Properties predicted by machine learning.

We ran ML-HSE06 on substitutional lithium on the mercury site in Hg2TiO4 (Fddd) (remark: further charges may be stable) and found that its transition level ε(+/0) measured from the VBM is 0.47 eV. When substitutional silver on the zinc site in ordered Mg0.5Cd0.25Zn0.25S (I-42m) is calculated with ML-r2SCAN with HSE06 band edges (remark: further charges may be stable), the transition level ε(+/0) measured from the VBM is 0.50 eV. We ran ML-r2SCAN+rVV10 with HSE06 band edges on a selenium-on-cadmium antisite in Cd2ZnSe3 (Cc) (remark: further charges may be stable) and found that its transition level ε(+/0) measured from the VBM is 0.49 eV. When substitutional gallium on the tin site in Cu6Zn3Sn3Se4S8 (Cm) is calculated with ML-r2SCAN with HSE06 band edges (remark: further charges may be stable), the transition level ε(+/0) measured from the VBM is 0.01 eV.